Machine-learning estimates, not calculations

We ran estimated HSE06 on a Mn interstitial beside a N atom occupying a S site in zinc-blende ZnS [F-43m] (remark: shallow levels aren't counted) and found that its 0/-1 level, VBM-referenced is 3.34 eV. We ran ML-HSE06 on Al at a Si site paired with W in place of one C atom in 4H-SiC and found that its equilibrium binding energy at the valence band's top is 1.32 eV. When a pair made of a N substitutional on O and vanadium at an interstitial site in rock-salt magnesium oxide is calculated with ML-predicted HSE06, the binding energy (positive if they attract) (N_O(-1) + vanadium_i(0) → N_O–vanadium_i(-1)) is 0.47 eV. When Ta occupying one Hf site paired with Ti on the Hf sublattice at nearest-neighbour distance in HfO2 [Pca21] is calculated with ML-HSE06, the fixed-charge binding energy for Ta_Hf(+1) + Ti_Hf(0) → Ta_Hf–Ti_Hf(+1) is 0.15 eV. When a complex of molybdenum replacing a beryllium atom and niobium replacing a beryllium atom in wurtzite BeO [P63mc] is calculated with ML-predicted HSE06 (remark: shallow levels aren't counted), the 0/-1 ionization level above the VBM is 7.18 eV. When vacancy-mediated tin diffusion in TiSi2 [Fddd] (C54, on Si's site, paired with a vacancy of Si) is calculated with ML-r2SCAN, the migration barrier is 1.14 eV. We ran surrogate HSE06 on a nearest-neighbor pair of a F interstitial and Cd substituting for Al in θ-Al2O3 [C2/m] and found that its binding energy (positive if they attract) (Fermi level at the valence band's top) is 0.03 eV. We ran ML-predicted HSE06 on the nearest-neighbour configuration of B substituting for Si and the O_Si substitutional defect in silicon and found that its binding energy (positive if they attract) (B_Si(-1) + O_Si(0) → B_Si–O_Si(-1)) is 0.37 eV. When Ge substituting for Si paired with a Sr_Si substitution in sinoite (Si2N2O) is calculated with estimated HSE06 (remark: shallow levels aren't counted), the transition level above valence band (0/-1) is 1.99 eV. We ran ML-estimated HSE06 on the V_N-Ga_i complex in wurtzite GaN (remark: shallow levels aren't counted) and found that its transition level above valence band (+1/0) is 2.59 eV. We ran ML-estimated HSE06 on the interstitial Al atom in charge state +1 in ZrSiO4 [I41/amd] (zircon-type) and found that its migration barrier is 1.28 eV. When Mo on N moving with a neighbouring V_N in TiN (rock-salt) is calculated with ML-estimated r2SCAN, the migration barrier is 3.74 eV. We ran surrogate HSE06 on C on W's site next to Ti on W's site in 2H-WSe2 and found that its fixed-charge binding energy (q = 0) is 0.42 eV. When the nearest-neighbour configuration of Mo substituting for In and Nb occupying one In site in bixbyite In2O3 is calculated with ML-estimated HSE06, the binding energy when E_F lies at the conduction band's bottom is -0.54 eV. We ran ML-HSE06 on aluminum substituting for silicon beside silver at a silicon site in α-quartz SiO2 [P3221] and found that its binding energy, neutral complex from neutral partners is 1.29 eV. When the Si_Mo-W_Mo pair in bulk 2H-MoS2 is calculated with ML-estimated HSE06 (remark: shallow levels aren't counted), the 0/-1 thermodynamic level (from VBM) is 0.29 eV. When the K interstitial as a nearest neighbour of the C-on-La substitution in hexagonal La2O3 is calculated with ML-HSE06, the binding energy (positive if they attract) (C_La(+1) + K_i(+1) → C_La–K_i(+2)) is 0.63 eV. We ran ML-predicted HSE06 on P migration by the interstitial mechanism in CdTe [F-43m] (zinc-blende, charge +1) and found that its long-range migration barrier is 0.75 eV. When Bi on Ge's site next to F on Ge's site in Ge-I is calculated with ML-HSE06 (remark: shallow levels aren't counted), the ε(+1/0) − E_V is 0.26 eV. We ran surrogate HSE06 on a C atom occupying an In site paired with an extra, interstitial O atom in zinc-blende InP (remark: shallow levels aren't counted) and found that its CBM-referenced depth of ε(+1/-1) is 0.07 eV. We ran surrogate r2SCAN on interstitial Zr with charge +4 in β-Si3N4 and found that its migration barrier is 0.78 eV. We ran surrogate HSE06 hybrid DFT on a pair made of a vanadium interstitial defect and interstitial nitrogen in 2H-aluminium nitride and found that its pairing energy (energy cost of separating the pair) for Nᵢ′ + vanadiumᵢ× → (Nᵢ–vanadiumᵢ)′ is 2.03 eV. When the F_Se-C_i pair in cubic ZnSe is calculated with surrogate HSE06 (remark: shallow levels aren't counted), the +2/+1 thermodynamic level (from VBM) is 0.16 eV. We ran ML-predicted HSE06 on S on O's site next to Te on O's site in monoclinic Ga2O3 (remark: shallow levels aren't counted) and found that its +5/+4 charge-state transition energy above the VBM is 0.43 eV.